Estimates, from a fitted model

Columns: ML-estimated elastic constant C44 [GPa]; ML-estimated mean atomic volume [Å³/atom]
InTaS4 17, 21.7
Pd2Co2Be13Ce2Sr 64, 12.68
strontium monoiodide 8, 39.3
Gd2CoAl4Ge2 47, 18.79
Ag0.6Na0.4Cl 7.5, 22.1
TbSm 23, 32.3
Cu2NaF5 24, 11.96
Cu0.99Au0.01 76, 11.82
RhYb3 14, 27.8
NaO4RbS 18, 14.95
Tl3Nd3V3AsO15 28, 15.64
CsSmSe2 24, 33.3
VIF12 7.3, 14.27
Ag0.9977Au0.0023 48, 17.03
K2PdBr6 9, 30.1
Li2NaBr2Cl 15, 21.9
Cs2InI5 4.7, 46.8
KH2VO4 12, 12.73
InCl5 4.2, 30.0
Nb0.89Pb0.11 47, 18.42
BaNaF3 (Pm-3m) 30, 15.60
Ca0.01Tb0.99 21, 32.2
Ba0.8Sr0.2 9, 61.3
CuGaNi2 (Fm-3m) 110, 11.71
FeSiZn2 80, 13.55
NiCo3CsF12 18, 14.16
Nb0.762Si1.9C0.1 150, 14.31
CaAl11.95Ga0.05O19 110, 9.09
Ni0.85Rh0.15 120, 11.44
Mo5BGe2 130, 13.79
TaGa0.186B0.744 200, 12.30